Estimates, from a fitted model

For each compound: ML-estimated nanoindentation hardness [GPa]; ML-estimated total thermal conductivity [W/(m K)]; ML-estimated linear thermal expansion coefficient [10⁻⁶/K]
lanthanum thulium niobium oxide La4TmNbO10, 6.7 1.2 10.5
Ir2C, 12.5 28 6.7
Yb0.931Ag2.061Ga0.002Al0.006, 1.75 45 18.6
strontium aluminum oxide Sr4Al6O13 (#38), 7.5 2.8 7.4
aluminum boride AlB, 8.5 180 12.0
CrBiCu intermetallic, 2.71 11 13.7
TmIr1.92Pd0.08 intermetallic, 7.5 7.4 8.7
hafnium cobalt carbide Hf4CoC3, 12.7 21 7.2
WFeGe, 8.7 6.1 9.5
YB1.75C2S0.25, 6.3 30 9.3
Eu0.8Ba0.2Te, 1.54 1.5 14.4
Sr8GeSe5S5, 2.77 1.1 14.4
Dy0.4Gd1.6O3, 7.7 4.0 8.8
TaN0.788O0.1391, 23.2 21 5.8
Ca2MnMo2RuC6, 10.8 7.6 8.9
Rb0.75Cs0.25Cd13 intermetallic, 1.13 26 28.3
V5Ga3 intermetallic, 6.6 6.0 10.5
Ba9Al4As6S30, 1.96 1.0 15.4
Sr(BrO3)2, 1.94 1.6 33.6
yttrium aluminum boride Y2AlB2, 8.0 20 10.0
SnMo15 intermetallic, 4.93 46 6.2
Mg2Fe2Pd4B, 5.3 19 14.3
holmium barium copper telluride HoBaCuTe3, 1.81 1.0 15.5
praseodymium manganese germanide PrMn2Ge2, 4.65 3.9 15.1